These calculated values have been blurred a little, so none is exact

crystal	symmetry	system	functional	remark	result
alpha-Al2O3	R-3c	complex of a carbon dopant on an aluminum site and a vacant aluminum site	approximate HSE06	C_Al–v_Al(-5) may not be converged; the host may rearrange around C_Al–v_Al(-7); C_Al–v_Al(-7) may not be converged	transition level above valence band (-5/-7) 6.65 eV
monoclinic HfO2	-	complex of a tin dopant on a hafnium site and a tungsten dopant on a hafnium site	approximate HSE06	-	transition level above valence band (-2/-3) 5.32 eV
beta-Ga2O3	-	complex of a hafnium dopant on a gallium site and a vacant gallium site	approximate HSE06	Hf_Ga–v_Ga can rearrange into a lower defect	transition level above valence band (0/-2) 1.42 eV
cubic O3Y2	Ia-3	complex of a hafnium dopant on an yttrium site and a hafnium dopant on an yttrium site	approximate HSE06	-	transition level above valence band (0/-1) 5.05 eV
AlN	-	hafnium dopant on an aluminum site	approximate HSE06	-	transition level above valence band (+1/0) 5.12 eV
c-In2O3	-	nitrogen dopant on an oxygen site	approximate HSE06	-	transition level above valence band (+4/+3) 1.13 eV
zinc-blende InP	F-43m	Ga on P's site	approximate HSE06	-	transition level above valence band (0/-1) 0.42 eV
GaN	-	complex of a fluorine dopant on a nitrogen site and a vacant gallium site	approximate HSE06	-	transition level above valence band (+2/+1) 0.57 eV
α-quartz O2Si	P3221	complex of a germanium dopant on a silicon site and a vacant oxygen site	approximate HSE06	-	transition level above valence band (0/-1) 7.36 eV
HfZrO4	Pc	Mg on Hf's site next to Ta on Hf's site, an ordered alloy	approximate HSE06	the host may rearrange around Mg_Hf–Ta_Hf(+1)	transition level above valence band (+1/0) 1.55 eV
wurtzite BeO	P63mc	vacant oxygen site	approximate HSE06	-	transition level above valence band (0/-2) 7.83 eV
cassiterite (O2Sn)	-	complex of a nitrogen dopant on an oxygen site and a zinc dopant on a tin site	approximate HSE06	N_O–Zn_Sn(+5) may not be converged	transition level above valence band (+5/+3) -1.11 eV